Rb4TeS (I-4c2) by ML-r2SCAN+rVV10 -> bulk modulus 15 GPa
aluminum(001)/FeSi-structured cobalt monosilicide (001) by ML-r2SCAN+rVV10 (remark: this method failed a lab check) -> work of separation 2.8 J/m²
ZrBiPbO2 (I4/mmm) by ML-r2SCAN -> formation energy -2.0 eV per atom
In0.5625Al0.1875Ga0.25As/In0.5625Al0.4375P on InP(110) by ML-HSE06 + SOC (remark: this method failed a lab check) -> electron barrier from the first layer into the second 0.5 eV
Ni<sub>2</sub>FeS<sub>3</sub> (Imm2, No. 44) by ML-r2SCAN -> predicted band gap 0.0 eV
Mg<sub>8</sub>Pt<sub>2</sub>Ag (010) surface (Imm2, No. 44) by ML-r2SCAN -> surface energy 0.9 J/m²
La<sub>2</sub>Fe<sub>2</sub>SBr<sub>2</sub>O<sub>9</sub> (I4/m, No. 87) by ML-HSE06 -> electronic permittivity 3.7
cadmium sulfide (0001)–HfGa<sub>2</sub> interface by ML-r2SCAN -> interface energy 0.0 J/m²